compound; symmetry; theory; ρ(300 K) [micro-ohm cm]
Ga8C; Fmm2; ML-DFT-r2SCAN; 24.0
Y4AlCu7; P-43m; ML-DFT-PBEsol; 62